Surrogate-model predictions

Compound, Theory, Remark, Work of separation [J/m²]
MgSiN₂ (010)/monoclinic HfZrO₄ (001) [ferroelectric hafnia (100)] junction, ML-estimated r2SCAN+rVV10, -, 3.09
I41/amd YSi2(001) on Pm-3m TiIr3(100), ML-estimated r2SCAN+rVV10, -, 6.5
ZrSi₂ (001)/TiN (100) junction, ML-estimated r2SCAN+rVV10, -, 1.7
Fm-3m PbTe(100) on Immm Rb2PtS2(001), ML-estimated r2SCAN+rVV10, -, 0.34
R-3m Ti5Al2C3(0001) on P63/mcm Sc5Si3(0001), ML-estimated r2SCAN+rVV10, -, 3.6
YCu₅ (112̄1)/HfB₂ (0001) junction, ML-estimated r2SCAN+rVV10, -, 4.14
NbGa₃ (001)/monoclinic BiVO₄ (010) junction, ML-estimated r2SCAN+rVV10, this method failed a lab check: work of separation, 1.38
Ni (100)/AlPO₄ (0001) junction, ML-estimated r2SCAN+rVV10, this method failed a lab check: work of separation, 1.57
V₃Sn (100)/NbRh₃ (100) junction, ML-estimated r2SCAN+rVV10, -, 4.7
Fe₃Si (110)/TbMg (110) junction, ML-estimated r2SCAN+rVV10, -, 2.75
Fm-3m Ni(100) on Pm-3m BaNbO3(110), ML-estimated r2SCAN+rVV10, -, 1.9
Pnnm CuSe2(010) on I4/mcm Fe2B(001), ML-estimated r2SCAN+rVV10, -, 2.6
GaO₂H (100)/Al₄CO₄ (010) junction, ML-estimated r2SCAN+rVV10, -, 1.09
VIr₃ (110)/HfMo₂ (110) junction, ML-estimated r2SCAN+rVV10, -, 6.41
TiH₂ (112)/BaAgP (0001) junction, ML-estimated r2SCAN+rVV10, this method failed a lab check: work of separation, 0.69
F-43m BeS(110) on Fm-3m Xe(111), ML-estimated r2SCAN+rVV10, -, 0.13
Nb₃S₄ (101̄0)/CdTe (110) junction, ML-estimated r2SCAN+rVV10, this method failed a lab check: work of separation, 1.02
P21/m ZrS3(001) on R3m InSe(0001), ML-estimated r2SCAN+rVV10, -, 0.28
Ag₃Sn (100)/Ta₅N₆ (0001) junction, ML-estimated r2SCAN+rVV10, -, 2.16
Sr (001) in contact with N-terminated TaN (101̄2) (tungsten carbide type), ML-estimated r2SCAN+rVV10, "this method has passed no lab check, and failed one on pairs that react", 1.96
Co₂MnSi (111)/MnTe (101̄0) junction, ML-estimated r2SCAN+rVV10, this method failed a lab check: work of separation, 2.2
HfTe₃ (001)/RbAu (110) junction, ML-estimated r2SCAN+rVV10, this method failed a lab check: work of separation, 0.61
fcc Co (100)/ZrSiS (001) junction, ML-estimated r2SCAN+rVV10, -, 2.34
Pm-3m TbHg(100) on I41/amd NbBO4(110), ML-estimated r2SCAN+rVV10, this method failed a lab check: work of separation, 2.68
Ir (001) in contact with rock salt-structured HfC (110), ML-estimated r2SCAN+rVV10, "this method has passed no lab check, and failed one on pairs that react", 5.51
Nb₂GaC (0001)/GaF₃ (0001) junction, ML-estimated r2SCAN+rVV10, this method failed a lab check: work of separation, 2.74
ThIr₅ (101̄0)/Ta₂Si (112) junction, ML-estimated r2SCAN+rVV10, -, 6.22
I-42d CuGaS2(101) on P21/c LaVO4(001), ML-estimated r2SCAN+rVV10, -, 0.52
P63/mmc SrAgP(10-12) on C2/c SrAl4O7(100), ML-estimated r2SCAN+rVV10, -, 0.97
YB₄ (001)/Sr (101̄0) junction, ML-estimated r2SCAN+rVV10, -, 3.35
Fm-3m Ag(100) on Pnma YCuS2(100), ML-estimated r2SCAN+rVV10, this method failed a lab check: work of separation, 0.88
ZnAl₂S₄ (100)/B (011̄2) junction, ML-estimated r2SCAN+rVV10, -, 2.9